At the ML-r2SCAN+rVV10 level, amorphous Ga50Zr25Si25 oxide (remark: a learned potential made the glass) shows a material density of 4.40 g/cm3.

According to ML-r2SCAN+rVV10 with HSE06 band edges, Cr (110) on a MgSiN₂ (010) (β-NaFeO2 structure) substrate has an n-type barrier height of 2.54 eV.

According to ML-r2SCAN+rVV10 with HSE06 band edges, a SiO₂ (001) [P4₁2₁2]/CdZnTe₂ (112) [zincblende (110)] junction, lattice match 2 has a VBO (SiO₂ relative to CdZnTe₂) of -3.59 eV.

According to ML-r2SCAN with HSE06 band edges, a Te antisite on the F site in BaAuTeF (#67) (in the growth that favours it most) (remark: further charges may be stable) has an E_form (E_F at midgap) of 2.33 eV.

According to ML-r2SCAN+rVV10, CaIn6Bi2 (C2/m) has an estimated band gap of 0.00 eV.

At the ML-r2SCAN+rVV10 level, ML GeSe/Re (0001) shows a work of adhesion W_adh for rigid separation of 2.69 J m⁻².

At the ML-r²SCAN level, melt-quenched amorphous Mg₀.₄₂Y₀.₄₁Si₀.₁₇O₁.₃₇₅ (remark: a learned potential made the glass) shows a formation energy per atom of -3.27 eV per atom.

According to ML-r2SCAN+U, a (001)-oriented SrCo₂V₂O₈ surface (#142) has an ionisation energy of 5.93 eV.